ML estimates for materials that may not exist.

Calculations on glassy B-Ca-Sc-O-N (cation ratio B:Ca:Sc = 59:33:8, N/(N+O) = 0.5) with ML-r2SCAN (remark: a learned potential made the glass) yield a static dielectric constant of 9.8. Calculations on glassy Si<sub>0.62</sub>Sr<sub>0.25</sub>B<sub>0.13</sub>O<sub>x</sub> with ML-r2SCAN (remark: a learned potential made the glass) yield a static dielectric constant of 6.38. With ML-r2SCAN, we obtain for amorphous Nb52Ni48 oxide (remark: a learned potential made the glass) a static dielectric constant of 19.4. Calculations on amorphous La59Ti24Zr13Ta4 oxide with ML-r2SCAN (remark: a learned potential made the glass) yield a static dielectric constant of 24.6. Calculations on glassy La-Lu-B-O-N (cation ratio La:Lu:B = 86:10:4, N/(N+O) = 0.38) with ML-r2SCAN (remark: a learned potential made the glass) yield a static dielectric constant of 27.0. Calculations on glassy W<sub>0.54</sub>Hf<sub>0.29</sub>Ga<sub>0.17</sub>O<sub>x</sub> with ML-r2SCAN (remark: a learned potential made the glass) yield a static dielectric constant of 10.6. With ML-r2SCAN, we obtain for glassy Ta<sub>0.47</sub>Si<sub>0.42</sub>Te<sub>0.11</sub>O<sub>x</sub> (remark: a learned potential made the glass) a static dielectric constant of 10.2. With ML-r2SCAN, we obtain for amorphous Ti57Nb24Si19 oxide (remark: a learned potential made the glass) a static dielectric constant of 19.7. With ML-r2SCAN, we obtain for glassy Nb<sub>0.54</sub>Ti<sub>0.31</sub>Hf<sub>0.1</sub>Zr<sub>0.05</sub>O<sub>x</sub> (remark: a learned potential made the glass) a static dielectric constant of 25.1. Calculations on glassy In<sub>0.54</sub>Zn<sub>0.32</sub>W<sub>0.14</sub>O<sub>x</sub> with ML-r2SCAN (remark: a learned potential made the glass) yield a static dielectric constant of 16.7. With ML-r2SCAN, we obtain for glassy GaMgZnSnO<sub>x</sub> (Ga:Mg:Zn:Sn = 76:12:6:6) (remark: a learned potential made the glass) a static dielectric constant of 11.5. Calculations on glassy Zr–P–H (46 at.% Zr, 38 at.% P and 16 at.% H, 2.816 g/cc) with ML-r2SCAN (remark: a learned potential made the glass) yield a static dielectric constant of 18.7.